Surrogate-model predictions

| crystal | space group | case | method | result |
|---|---|---|---|---|
| beta-Si3N4 | - | Sb_Si substitutional defect and the Se_N substitutional defect side by side | ML-HSE06 | binding energy (positive if they attract) (Sb_Si(+1) + Se_N(+1) → Sb_Si–Se_N(+2)) -0.86 eV |
| m-HfO2 | - | P on Hf's site next to interstitial Li | ML-estimated HSE06 | binding energy (positive if they attract) (between neutral defects) 2.56 eV |
| α-Al2O3 | - | Mo on the Al sublattice immediately neighbouring the Zn-on-Al substitution | estimated HSE06 | binding energy (positive if they attract) (Fermi level at mid-gap) 0.57 eV |
| wurtzite AlN | P63mc | nearest-neighbour pair of the W_Al substitutional defect and substitutional Sn on the Al site | ML-HSE06 | complex binding energy, Sn_Al(+1) + W_Al(+3) → Sn_Al–W_Al(+4) -1.67 eV |
| germanium | - | nearest-neighbor pair of titanium in place of one germanium atom and a H_Ge substitution | surrogate HSE06 | pair binding energy for a Fermi level at the valence band's top 0.47 eV |
| monoclinic Ga2O3 | - | nearest-neighbour pair of Ta at a site normally held by Ga and the O_i defect | ML-estimated HSE06 | association energy for Ta_Ga(+2) + O_i(-2) → Ta_Ga–O_i(0) 2.87 eV |
| wurtzite BeO | P63mc | interstitial N and the C_O substitutional defect side by side | ML-estimated HSE06 | binding energy (positive if they attract) (Fermi level at the valence band's top) -0.36 eV |
| HfZrO4 | Pc | nearest-neighbor pair of interstitial Mn and substitutional N on the O sublattice, an ordered alloy | estimated HSE06 | binding energy at E_F = the host's own trapped hole's level -3.32 eV |
| diamond cubic Si | Fd-3m | interstitial N beside O on the Si site | surrogate HSE06 | equilibrium binding energy at mid-gap 2.46 eV |
| diamond (C) | - | B_C-N_i complex | ML-estimated HSE06 | complex binding energy for total charge -2 -0.93 eV |
| monoclinic ZrO2 | P21/c | N atom occupying an O site next to a K atom at an interstitial site | estimated HSE06 | reaction energy gain for N_O(+5) + K_i(+1) → N_O–K_i(+6) -0.34 eV |